Na2ZnGeSe4 (#82) by ML-r2SCAN and HSE06 → square of the largest thickness-shear coupling factor k 21.7 %
Zr2VAl (P42/mmc) by ML-r²SCAN → ρ 5.59 g/cm^3
Li2CdH2Se2O10 (#186) by ML-r2SCAN + spin-orbit coupling → CB spin splitting 0.0 meV
Zr3B2V8O24F10 (#2) by ML-r2SCAN+rVV10 → estimated lowest direct bandgap 2.28 eV
SrLa5Bi6 (#12) by ML-r2SCAN+rVV10 → volume per atom 37.0 Å^3/atom
Ga7S10 (#155) by ML-r²SCAN → highest shear-mode piezoelectric charge coefficient 3.04 pC/N
La2AuZn4Si3 (#115) by ML-r²SCAN → universal elastic anisotropy (A_U) 0.207
Ca3Mg4AlZnSn5 (P4/mmm) by ML-r²SCAN → resistivity × MFP along the best axis 19.0 ×10⁻¹⁶ Ω m²
Sr2Sc2Zn3Ga4Rh (#6) by ML-r²SCAN → RMS Fermi velocity 3.95 ×10⁵ m/s
CdSb2Te4 (#12) by ML-r2SCAN+rVV10 shifted to the HSE06 gap → threshold energy for direct absorption of 1 per micrometer 1.03 eV
Rb2Cd(SeS3)2 (Pca21) by ML-r²SCAN → electronic dipole polarizability 39.5 Å³ per formula unit
CdHfAsP (Cc), Ge on P's site by ML-r2SCAN, against HSE06's band edges → energy separation between the deepest defect level and the nearest band edge 0.304 eV
Rb3VO(CO3)(O2)2 (#8) by ML-r²SCAN → maximum IR mode intensity 1276 km/mol
SrMgSi2Al (#119) by ML-r²SCAN (remark: probably metallic, and in good metals electrons carry most of the heat) → glass limit of κ_lat 0.95 W m-1 K-1
Mg3Al4Hg3S12 (P-1) by ML-r2SCAN shifted to the HSE06 gap → long-wavelength refractive index 2.24
AgCdAlSe3 (#8), at 300 K by ML-r2SCAN+rVV10 → median phonon scattering time for heat-carrying modes 9.2 ps